Rough figures, taken from calculations and perturbed at random

| Compound | Space group | System | Functional | Remark | Result |
|---|---|---|---|---|---|
| 4H-SiC | - | B_Si-Va_Si | approximate HSE06 | B_Si–v_Si can rearrange into a lower defect | (1-/2-) thermodynamic transition level above the valence band edge 2.19 eV |
| α-Al2O3 | - | C_Al-Ga_Al | approximate HSE06 | - | (2+/1+) thermodynamic transition level above the valence band edge 0.46 eV |
| β-Si3N4 | - | Ge_Si-P_Si | approximate HSE06 | - | (1+/1-) thermodynamic transition level above the valence band edge 4.12 eV |
| cubic Sc2O3 | Ia-3, no. 206 | Mg_Sc-Zr_Sc | approximate HSE06 | - | (1+/0) thermodynamic transition level above the valence band edge -0.15 eV |
| bixbyite In2O3 | Ia-3 | Sn on In's site next to a vacancy of O | approximate HSE06 | - | (3+/1+) thermodynamic transition level above the valence band edge 2.7 eV |
| wurtzite GaN | P63mc, no. 186 | Ge_Ga-F_i | approximate HSE06 | - | (2+/0) thermodynamic transition level above the valence band edge -0.18 eV |
| baddeleyite-type HfO2 | - | Ba_Hf-Ba_Hf | approximate HSE06 | Ba_Hf–Ba_Hf(-2) has rearranged away from the named sites | (0/2-) thermodynamic transition level above the valence band edge 1.6 eV |
| β-Ga2O3 | C2/m, no. 12 | C_O-Si_Ga | approximate HSE06 | C_O–Si_Ga(+5) may not be converged | (5+/1+) thermodynamic transition level above the valence band edge 1.79 eV |